| crystal | symmetry | system | method | remark | result |
|---|---|---|---|---|---|
| glassy Zr0.41Si0.36Hf0.23O2 | - | - | ML-r2SCAN with HSE06's shift | a learned potential made the glass; this method failed a lab check | predicted optical band gap E_g from the Tauc plot 5.5 eV |
| amorphous Zn25Zr23Se27Te25 | - | - | ML-r2SCAN | a learned potential made the glass | static relative permittivity 20 |
| Y2Ni8RuPt | Pmm2 | - | ML-r2SCAN | - | predicted E_g 0.0 eV |
| La3Y2BiO9 | P-3m1 | - | ML-HSE06 | - | high-frequency dielectric constant ε_∞ 4.3 |
| SrMg4Pd | Pmma | - | ML-revTPSS | - | ΔE_f -0.3 eV per atom |
| hexagonal LaSiAsO6 | P-6c2, No. 188 | - | ML-HSE06 | - | predicted E_g 6.1 eV |
| monoclinic La3Sc2S7 | Cm, No. 8 | neutral sulfur vacancy, under sulfur-rich conditions | ML-r2SCAN+rVV10 | - | E_form 4.3 eV |
| glassy Lu0.59Y0.23Ta0.18O1.68 | - | - | ML-r2SCAN+rVV10 | a learned potential made the glass | modulus of elasticity 117 GPa |